Machine-learning estimates, not calculations

Formula & Space group & Case & Method & Result \\
\hline
ordered Hf$_{0.5}$Zr$_{0.5}$O$_{2}$ & Pc & (La$_\text{Zr}$–Sc$_\text{Hf}$) defect complex, alloy with ordered site occupancy & ML-DFT-HSE06 & association energy for neutral defects (isolated defects minus complex) 0.98 eV \\
α-SnO & - & (Na$_\text{Sn}$–P$_\text{O}$) defect complex & ML-DFT-HSE06 & association energy for (Na$_\text{Sn}$-P$_\text{O}$)$^{-}$ formed from Na$_\text{Sn}^{-}$ + P$_\text{O}^{-}$ + h⁺ (isolated defects minus complex) 0.18 eV \\
cassiterite (SnO$_{2}$) & - & (Mg$_\text{Sn}$–Na$_\text{Sn}$) defect complex & ML-predicted DFT-HSE06 & association energy for E$_{F}$ at the VBM (isolated defects minus complex) 1.42 eV \\
InGaZnO4 & P2/m & Hf on In's site next to interstitial K, an ordered alloy & ML-estimated DFT-HSE06 & association energy for neutral defects (isolated defects minus complex) -0.21 eV \\
monoclinic Ga$_{2}$O$_{3}$ & - & (Cl$_\text{O}$–Co$_\text{i}$) defect complex & surrogate DFT-HSE06 & association energy for Fermi level at the host's own trapped hole's level (isolated defects minus complex) -0.96 eV \\
diamond cubic Si & Fd$\bar{3}$m & (Cr$_\text{i}$–H$_\text{i}$) defect complex & ML-DFT-HSE06 & association energy for neutral defects (isolated defects minus complex) 2.1 eV \\
wurtzite GaN & P6$_{3}$mc & (C$_\text{N}$–Na$_\text{Ga}$) defect complex & ML-predicted DFT-HSE06 & association energy for (C$_\text{N}$-Na$_\text{Ga}$)$^{3-}$ formed from C$_\text{N}^{-}$ + Na$_\text{Ga}^{2-}$ (isolated defects minus complex) -1.82 eV \\
cubic BAs & F-43m & Mg on B's site next to S on As's site & ML-estimated DFT-HSE06 & association energy for E$_{F}$ at the VBM (isolated defects minus complex) 1.39 eV \\
cubic diamond (C) & - & (V$_\text{C}$–F$_\text{i}$) defect complex & estimated DFT-HSE06 & association energy for (V$_\text{C}$-F$_\text{i}$)$^{2-}$ formed from V$_\text{C}^{-}$ + F$_\text{i}^{-}$ (isolated defects minus complex) 2.84 eV \\
tetragonal GeO$_{2}$ & - & (Li$_\text{Ge}$–Ni$_\text{i}$) defect complex & ML-predicted DFT-HSE06 & association energy for neutral defects (isolated defects minus complex) 5.88 eV \\
HfSiO4 & I41/amd & vacancy of Hf next to interstitial Fe & ML-predicted DFT-HSE06 & association energy for (V$_\text{Hf}$-Fe$_\text{i}$)$^{0}$ formed from V$_\text{Hf}^{2-}$ + Fe$_\text{i}^{2+}$ (isolated defects minus complex) 5.44 eV \\
monoclinic ZrO2 & P21/c & C on O's site next to W on Zr's site & estimated DFT-HSE06 & association energy for (C$_\text{O}$-W$_\text{Zr}$)$^{6+}$ formed from C$_\text{O}^{4+}$ + W$_\text{Zr}^{2+}$ (isolated defects minus complex) -0.52 eV \\
bixbyite In$_{2}$O$_{3}$ & - & (Ga$_\text{In}$–Si$_\text{O}$) defect complex & ML-predicted DFT-HSE06 & association energy for (Ga$_\text{In}$-Si$_\text{O}$)$^{4+}$ formed from Ga$_\text{In}^{0}$ + Si$_\text{O}^{4+}$ (isolated defects minus complex) 1.33 eV \\
baddeleyite-type HfO$_{2}$ & - & (In$_\text{Hf}$–Ni$_\text{i}$) defect complex & surrogate DFT-HSE06 & association energy for (In$_\text{Hf}$-Ni$_\text{i}$)$^{2+}$ formed from In$_\text{Hf}^{-}$ + Ni$_\text{i}^{3+}$ (isolated defects minus complex) 1.13 eV \\
bixbyite Sc$_{2}$O$_{3}$ & - & (Ni$_\text{Sc}$–C$_\text{i}$) defect complex & ML-estimated DFT-HSE06 & association energy for neutral defects (isolated defects minus complex) 3.2 eV \\
diamond-cubic Ge & - & (Al$_\text{Ge}$–Zn$_\text{Ge}$) defect complex & ML-predicted DFT-HSE06 & association energy for (Al$_\text{Ge}$-Zn$_\text{Ge}$)$^{3-}$ formed from Al$_\text{Ge}^{-}$ + Zn$_\text{Ge}^{2-}$ (isolated defects minus complex) -0.93 eV \\
wurtzite AlN & - & (Fe$_\text{Al}$–Nb$_\text{Al}$) defect complex & ML-DFT-HSE06 & association energy for (Fe$_\text{Al}$-Nb$_\text{Al}$)$^{2+}$ formed from Fe$_\text{Al}^{0}$ + Nb$_\text{Al}^{2+}$ (isolated defects minus complex) 0.06 eV \\
zinc-blende Si$_{0.5}$Ge$_{0.5}$ & - & (Cd$_\text{Ge}$–In$_\text{Si}$) defect complex, alloy with ordered site occupancy & surrogate DFT-HSE06 & association energy for E$_{F}$ at the VBM (isolated defects minus complex) 0.56 eV \\
4H-SiC & - & (Al$_\text{Si}$–Bi$_\text{Si}$) defect complex & estimated DFT-HSE06 & association energy for E$_{F}$ at midgap (isolated defects minus complex) 0.49 eV \\
ZB GaAs & - & (Si$_\text{As}$–Sr$_\text{Ga}$) defect complex & ML-predicted DFT-HSE06 & association energy for (Si$_\text{As}$-Sr$_\text{Ga}$)$^{-}$ formed from Si$_\text{As}^{-}$ + Sr$_\text{Ga}^{0}$ (isolated defects minus complex) 0.19 eV \\
hexagonal La2O3 & P-3m1 & Na on La's site next to S on O's site & ML-estimated DFT-HSE06 & association energy for (Na$_\text{La}$-S$_\text{O}$)$^{0}$ formed from Na$_\text{La}^{2-}$ + S$_\text{O}^{2+}$ (isolated defects minus complex) 1.38 eV \\
zinc-blende InP & F$\bar{4}$3m & (C$_\text{P}$–C$_\text{i}$) defect complex & ML-estimated DFT-HSE06 & association energy for neutral defects (isolated defects minus complex) 2.28 eV \\
rutile TiO2 & P42/mnm & vacancy of Ti next to interstitial C & ML-predicted DFT-HSE06 & association energy for (V$_\text{Ti}$-C$_\text{i}$)$^{4+}$ formed from V$_\text{Ti}^{0}$ + C$_\text{i}^{4+}$ (isolated defects minus complex) 1.55 eV \\
antiferrodistortive SrTiO$_{3}$ & - & (C$_\text{Ti}$–Fe$_\text{Sr}$) defect complex & ML-DFT-HSE06 & association energy for (C$_\text{Ti}$-Fe$_\text{Sr}$)$^{-}$ formed from C$_\text{Ti}^{0}$ + Fe$_\text{Sr}^{-}$ (isolated defects minus complex) 0.13 eV \\